Neural-network predictions for real and hypothetical materials (not simulated directly):

* CsNb4O6 [P4/mmm], V_O^0, O-rich chemical potentials: ML-r2SCAN meta-GGA E_f 5.70 eV